Neural-network predictions (not simulated directly):

Crystal  Functional  Remark  Gate electrode EWF [eV]
HfPd–a-ZrO<sub>2</sub> interface, with 7 interfacial O atoms per nm²  ML-DFT-r2SCAN  a learned potential made the glass; this method failed a lab check  3.75